Calculated results with some random noise added

Formula & Space group & Case & Theory & Remark & Result \\
\hline
wurtzite AlN & - & interstitial H atom paired with C occupying one N site at nearest-neighbour distance & approximate HSE06 & C_N–H_i(+4) may not be converged & transition level above valence band (+4/+1) 0.27 eV \\
polar orthorhombic HfO2 & - & Sn_Hf–V_Hf complex carrying total charge -4 & approximate HSE06 & The r2SCAN search in the smaller supercell gave a path whose top lies 0.5 eV above this path's highest saddle in that same cell; The r2SCAN search in 96 sites also met a path whose top is at only about 2.2 eV & migration barrier (along [0 0 1]) 2.58 eV \\
wurtzite GaN & P63mc & Be_i defect adjacent to the Mn_Ga substitutional defect & approximate HSE06 & - & energy released by the reaction Mn_Ga(-1) + Be_i(+2) → Mn_Ga–Be_i(+1) 1.31 eV \\
HfZrO4 & Pc & As atom at an interstitial site [+5], ordered ferroelectric & approximate r2SCAN & - & migration enthalpy (along [1 0 0]) 3 eV \\